Estimated by a model fitted to DFT

Within surrogate r²SCAN+rVV10, Y₃Ge₅(010) on a Nb₅Te₄(110) substrate is found to have a work of separation of 1.09 J/m^2. Within surrogate r²SCAN+rVV10, Pm-3m FeNi3(111) on Pm-3m ZrRh3(111) is found to have a work of separation of 4.32 J/m^2. Cr(100) on a CuAlTe₂(110) substrate was studied in surrogate r²SCAN+rVV10 (remark: this method failed a lab check: work of separation), where its work of separation equals 1.63 J/m^2. ZrB₁₂(100) on a Hf₂Si(101) substrate was studied in surrogate r²SCAN+rVV10, where its work of separation equals 4.28 J/m^2. TeO₃(011̄2) on a MgTi₂O₅(110) substrate was studied in surrogate r²SCAN+rVV10, where its work of separation equals 1.98 J/m^2. Pmmn Cu3Sn(001) on P63/mcm Zr5Al3C(10-10) was studied in surrogate r²SCAN+rVV10, where its work of separation equals 2.58 J/m^2. Within surrogate r²SCAN+rVV10, Tc(101̄0) on a ZnO(101̄0) substrate (remark: this method failed a lab check: work of separation) is found to have a work of separation of 2.23 J/m^2. PdCoO₂(011̄2) on a RbAu(110) substrate was studied in surrogate r²SCAN+rVV10 (remark: this method failed a lab check: work of separation), where its work of separation equals 0.99 J/m^2. Within surrogate r²SCAN+rVV10, ThNi₂(101̄0) on a MoSi₂(110) substrate is found to have a work of separation of 4.18 J/m^2. Within surrogate r²SCAN+rVV10, F-43m ErAuSn(110) on P63mc BeO(11-20) is found to have a work of separation of 0.87 J/m^2. ScTe(101̄0) on a RuB₂(100) substrate was studied in surrogate r²SCAN+rVV10, where its work of separation equals 1.15 J/m^2. P41212 SiO2(001) on Fd-3m ZnAl2S4(100) was studied in surrogate r²SCAN+rVV10, where its work of separation equals 2.43 J/m^2. PrMg₂(111) on a Ti₂GaC(0001) substrate was studied in surrogate r²SCAN+rVV10, where its work of separation equals 2.75 J/m^2. Fm-3m La(100) on Fm-3m HfN(100) was studied in surrogate r²SCAN+rVV10, where its work of separation equals 2.18 J/m^2. Rb₂Te(111) on a Ba₃As₂O₈(0001) substrate was studied in surrogate r²SCAN+rVV10, where its work of separation equals 0.7 J/m^2. YH₂(111) on a TiRe(111) substrate was studied in surrogate r²SCAN+rVV10, where its work of separation equals 2.66 J/m^2. Ta₂O₅(100) on a CoF₂(101) substrate was studied in surrogate r²SCAN+rVV10, where its work of separation equals 2.25 J/m^2. Th(110) on a CrSb(0001) substrate was studied in surrogate r²SCAN+rVV10, where its work of separation equals 2.56 J/m^2. Within surrogate r²SCAN+rVV10, Pm-3m LaMg(111) on P4/nmm NdOBr(001) (remark: this method failed a lab check: work of separation) is found to have a work of separation of 0.53 J/m^2. W(110) on B-ended ReB2(0001) (rhenium diboride structure) was studied in surrogate r²SCAN+rVV10 (remark: this method has passed no lab check, and failed one on pairs that react), where its work of separation equals 4.92 J/m^2. Zr₅Si₃(101̄0) on a GaAs(110) substrate was studied in surrogate r²SCAN+rVV10 (remark: this method failed a lab check: work of separation), where its work of separation equals 2.44 J/m^2. Within surrogate r²SCAN+rVV10, LuPd(111) on a fcc Co(100) substrate is found to have a work of separation of 3.04 J/m^2. P63/mmc Ti2GaC(0001) on Im-3m K(110) was studied in surrogate r²SCAN+rVV10, where its work of separation equals 0.95 J/m^2. InSb(100) on a TeO₂(101) substrate was studied in surrogate r²SCAN+rVV10, where its work of separation equals 0.6 J/m^2.